Estimates, from a fitted model

For each compound: ML-estimated formation enthalpy [eV/atom]; ML-estimated volume per atom [Å^3]
OsPu is -0.18 19.4
Ca₃Ni₂O₁₄S₂U is -2.47 13.0
EuPaS₄ is -1.95 22
O₃TlU is -2.75 16.6
Mg₄O₉Pa₂ is -3.43 12.1
Pd₂Th is -0.93 20
Co₃Th is -0.20 15.4
Cl₆Cs₂KPu is -2.38 35
Li₂S₇U₂ is -1.48 21
Hf₂O₆Th is -3.97 12.9
Hf₀.₂Th₁.₈AlH₃.₉ is -0.53 13.4
AmHf2I11 is -1.13 41
F₇ThY is -4.39 14.0
U₀.₄₁Ti₂.₅₉O₆ is -3.34 11.2
Co₂O₄Th is -2.46 12.3
Ce3U3V6Ge17C2 is -0.52 17.4
AsPa is -1.21 24
PuC (Fm-3m) is -0.38 16.1
U₀.₂₂Ti₂.₇₈O₆ is -3.30 11.0
Ba₃Ce₂Th is -0.01 48
O₄PdU is -2.37 13.7
Sr(PaS3)2 is -1.94 23
O₆UW is -2.66 16.2
O₆SnTiU₂ is -3.11 14.0